Estimates for ideal, clean interfaces

With estimated r2SCAN+rVV10, we obtain for cubic Nb3Au(110) on a cubic K3AuO(110) substrate (remark: this method failed a lab check: work of separation) an ideal work of separation (W_sep) of 2.3 J m-2. With estimated r2SCAN+rVV10, we obtain for orthorhombic CoB(001) on a cubic LaNi2(111) substrate an ideal work of separation (W_sep) of 3.5 J m-2. With estimated r2SCAN+rVV10, we obtain for Pm-3m ErMg(100) on Fm-3m ScS(100) an ideal work of separation (W_sep) of 2 J m-2. With estimated r2SCAN+rVV10, we obtain for P63/mmc Nb2GaC(10-10) on P3121 Te(10-10) (remark: this method failed a lab check: work of separation) an ideal work of separation (W_sep) of 1.5 J m-2. Calculations on cubic TiCoSb(110) on an orthorhombic Ag2SO4(011) substrate with estimated r2SCAN+rVV10 yield an ideal work of separation (W_sep) of 1.9 J m-2. With estimated r2SCAN+rVV10, we obtain for I4/mcm Ta2Ni(110) on P-6m2 MoP(10-11) an ideal work of separation (W_sep) of 5 J m-2. With estimated r2SCAN+rVV10, we obtain for tetragonal ZrH2(101) on a cubic Mg3NF3(100) substrate (remark: this method failed a lab check: work of separation) an ideal work of separation (W_sep) of 1.1 J m-2. Calculations on tetragonal TaO2(100) on a cubic LaPd3(100) substrate with estimated r2SCAN+rVV10 yield an ideal work of separation (W_sep) of 1.4 J m-2.